Estimates, from a fitted model

Columns: ML-estimated lattice thermal conductivity κ_L [W/m·K]; ML-estimated total thermal conductivity [W m⁻¹ K⁻¹]
PPtS: 13 8.5
Ta0.81CoSb0.2As0.8: 3.8 3.40
MgFe2AlPd2: 4.6 23.1
Li2Ga2GeSe6: 2.9 2.04
CoAlSn6: 1.9 15.3
Sr0.705Ca0.235Fe4Sb12.08: 1.6 1.72
Fe0.91Ni0.09As: 5.0 2.77
Sc3TiSb2: 7.1 8.2
Rb4HgTe3: 0.46 0.69
Ag0.01Y2Se2.55Te0.45: 2.4 1.55
SmPd2Si2: 6.7 30.1
Sr5Al2Ge6: 1.9 2.73
SrV(CoTe)2: 4.0 2.46
Sb2OsSe (space group Im-3): 3.3 4.10
Ca3.74Gd0.26Bi3: 0.9 0.87
MgPPd: 2.5 13.6